Machine-learning estimates, not calculations

Crystal  Space group  Case  Theory  Fixed-charge binding energy (q = -4) [eV]
monoclinic HfO2  P21/c  P at a site normally held by Hf and Sc at a site normally held by Hf side by side  surrogate HSE06  -0.38